Properties predicted by machine learning for known or invented materials (not first-principles results):

When V(Al)× in Al3HfN4 (Pm-3m) (Al-rich) is calculated with ML-DFT (r2SCAN), the unrelaxed E_form is 1.1 eV.